According to ML-r²SCAN+rVV10, Ca6Rb2Sb5HO in I4/mcm has a κ_min of 0.510 W/mK.
According to ML-r²SCAN+U, RbBe2FeMoF12 in P-1 has a CB1–CB2 separation within the CBM spin channel of 1.26 eV.